Pr2Co4SiC3 (#47) was studied in ML-r2SCAN meta-GGA, where its ε_2^inter(0.5 eV) equals 42.3.
Ru4Rh3C2 (P4/mmm) was studied in ML-r2SCAN meta-GGA, where its ε_2^inter(0.5 eV) equals 153.
Within ML-r2SCAN meta-GGA, DyPtSn2 (Immm) is found to have an ε_2^inter(0.5 eV) of 37.0.
Within ML-r2SCAN meta-GGA, Al2Ge9PPt12 (#12) is found to have an ε_2^inter(0.5 eV) of 60.
La10Al3Sn6Bi4Ir (#35) was studied in ML-r2SCAN meta-GGA, where its ε_2^inter(0.5 eV) equals 29.2.
La3Pd4Al7 (C2/m) was studied in ML-r2SCAN meta-GGA, where its ε_2^inter(0.5 eV) equals 81.
Within ML-r2SCAN meta-GGA, Ca5AuSi2 (I4/mcm) is found to have an ε_2^inter(0.5 eV) of 33.2.
Ca3Si4 (#63) was studied in ML-r2SCAN meta-GGA, where its ε_2^inter(0.5 eV) equals 31.5.